{"compound": "Sm2Cr2C3", "space_group": "C2/m", "method": "ML-r²SCAN", "remark": "without LO-TO splitting", "top zone-centre optical mode [1/cm]": 740}
{"compound": "CdBeS2", "space_group": "P-3m1", "system": "temperature: 300", "method": "ML-r2SCAN+rVV10", "isotropic average of the lattice thermal conductivity tensor at room temperature without isotopic disorder (phonon Boltzmann equation, r2SCAN meta-GGA) [W m⁻¹ K⁻¹]": 5.3}
{"compound": "In2Ta3HS6", "space_group": "P-3c1", "method": "ML-r2SCAN+rVV10", "E_form [eV per atom]": -0.96}
{"compound": "GaSiO", "space_group": "R-3m", "method": "ML-r2SCAN+rVV10", "hole effective mass mh* [mₑ]": 0.43}
{"compound": "Sn (100)–lithium niobate-structured LiTaO3 (10−10) interface", "method": "ML-r2SCAN+rVV10 with HSE06 band edges", "n-SBH [eV]": 1.10}
{"compound": "SrClF", "space_group": "P4/nmm", "system": "F interstitial (F_i)", "method": "ML-r2SCAN with HSE06 band edges", "remark": "further charges may be stable", "transition level ε(+/0) measured from the VBM [eV]": 1.47}
{"compound": "amorphous Al42Na26Si23Zr9 oxide", "method": "ML-r2SCAN+rVV10", "remark": "a learned potential made the glass", "ΔEf [eV per atom]": -3.02}
{"compound": "Ba3YAs3", "space_group": "P2/m", "method": "ML-r2SCAN+rVV10", "compression modulus [GPa]": 34.0}
{"compound": "C18H19N", "space_group": "C2", "system": "Ir on H's site", "method": "ML-HSE06", "remark": "further charges may be stable", "transition level ε(+/0) measured from the VBM [eV]": 1.31}
{"compound": "SeSc2(10-11) surface", "space_group": "P6/mmm", "method": "ML-r2SCAN+rVV10", "WF [eV]": 3.28}
{"compound": "CoSi2 (111)–1L GaTe interface", "method": "ML-r2SCAN+rVV10 with HSE06 band edges", "remark": "this method failed a lab check", "n-SBH [eV]": 1.27}
{"compound": "Sr8SnGe3Te6O6", "space_group": "Pnma", "method": "ML-r2SCAN+rVV10", "hole effective mass mh* [mₑ]": 1.06}
{"compound": "HfOTe", "space_group": "P4/nmm", "method": "ML-r2SCAN+rVV10", "remark": "without LO-TO splitting", "top zone-centre optical mode [1/cm]": 574}
{"compound": "amorphous Al89Zr11 oxynitride with 32% N", "method": "ML-r2SCAN+rVV10", "remark": "a learned potential made the glass", "E [GPa]": 178}
{"compound": "Mg in an hcp Co matrix (T = 650 K)", "method": "ML-r²SCAN", "Gibbs free energy of grain boundary segregation [eV]": -0.46}
{"compound": "La4SiO8", "space_group": "Pnma", "method": "ML-r²SCAN", "hole effective mass mh* [mₑ]": 3.6}